Predictions of a model fitted to DFT

We ran ML-r2SCAN on cubic CrTi2V (F-43m) and found that its plasma frequency is 4.54 eV.
We ran ML-r²SCAN+rVV10 with HSE06 band edges on a GeSe(100) (Pnma)/LaBr3(10-10) (P6_3/m) stack and found that its VBO (GeSe relative to LaBr3) is 2.77 eV.
We ran ML-r2SCAN on the (La_Sb + Sb_La) defect complex in orthorhombic La4MnS10Sb2 (Pbcm) (charge: 0) and found that its energy required to interchange two atoms on nearby lattice sites is 0.67 eV.
We ran ML-HSE06 on cubic Ba4Ga6O13 (I-43m) and found that its estimated bandgap energy is 4.22 eV.
When Fm-3m TiN(100) on P63mc CdS(0001)A is calculated with ML-r²SCAN+rVV10 with HSE06 band edges (remark: this method failed a lab check), the Schottky barrier Φ_n is 0.00 eV.
When Sn(100)/Pd2Si(0001) is calculated with ML-r²SCAN+rVV10 (remark: this method failed a lab check), the interfacial cleavage energy is 1.96 J m-2.
We ran ML-r2SCAN on the ZrH/In2AsP(110) interface and found that its interfacial energy γ is -0.68 J m-2.
When hexagonal Bi6Ti6Zr (P6/mmm) is calculated with ML-r2SCAN, the plasma frequency is 2.35 eV.
We ran ML-r2SCAN on monoclinic Cs5IO6 (C2/m) and found that its ΔE_f is -1.26 eV atom⁻¹.
We ran ML-r2SCAN on a dilute solid solution of manganese in hexagonal close-packed tungsten and found that its enthalpy of dissolution of the solute from its elemental form is 0.63 eV.
We ran ML-r²SCAN+rVV10 on the (O_Se + Se_O) defect complex in hexagonal OSeW (P-6m2) (charge: 0) and found that its energy required to interchange two atoms on nearby lattice sites is 0.34 eV.
We ran ML-r2SCAN on the ScSb/β-Ga2O3(100) interface and found that its interfacial energy γ is -3.21 J m-2.
When a dilute Ru solute in Ta (Im-3m) is calculated with ML-r2SCAN, the enthalpy of dissolution of the solute from its elemental form is -1.34 eV.
We ran ML-HSE06 with spin–orbit coupling on a GaP/Si1−xGex (x = 0.28125) heterostructure on GaAs(110) (remark: this method failed a lab check) and found that its VBO (GaP relative to Si0.71875Ge0.28125) is -0.39 eV.
When RbCrP2Se5S2 (C2) is calculated with ML-r2SCAN, the ion-clamped dielectric constant is 5.67.
We ran ML-r²SCAN+rVV10 on tetragonal La4N5P7Sb2Sr18 (P4/nmm) and found that its estimated bandgap energy is 0.00 eV.
When P63/mmc Ti2AlC(0001) on I4/mcm Zr2Si(001) is calculated with ML-r²SCAN+rVV10 (remark: this method failed a lab check), the work of separation (WoS) is 4.17 J m-2.
When trigonal Al2CrMnNb4Ta2V16 (P3m1) is calculated with ML-r2SCAN, the shear modulus G is 64 GPa.
When orthorhombic La2Sb6Se3Te9 (Pca2_1) is calculated with ML-r²SCAN+rVV10, the r2SCAN-BTE orientationally averaged lattice thermal conductivity at 300 K in the isotopically pure limit is 0.71 W/(m·K).
We ran ML-r²SCAN+rVV10 with HSE06 band edges on a SiSe2(110) (Ibam)/CaMg2As2(10-11) (P-3m1) stack and found that its VBO (SiSe2 relative to CaMg2As2) is -2.40 eV.
We ran ML-r²SCAN with HSE06 band edges on the ZrRu/Ga2AsSb(001) interface (remark: this method failed a lab check) and found that its Schottky barrier Φ_n is 0.01 eV.
When PdBe (Pm-3m) is calculated with ML-PBEsol, the electron-phonon resistivity at 300 K is 6.6 uOhm cm.
We ran ML-r2SCAN on the (101) surface of triclinic Ga2Ni2ReTi13Zn2 (P1) and found that its work function φ is 3.84 eV.
When melt-quenched amorphous Ge15Te50Se35 is calculated with ML-r²SCAN+rVV10 (remark: a learned potential made the glass), the ΔE_form is 0.00 eV atom⁻¹.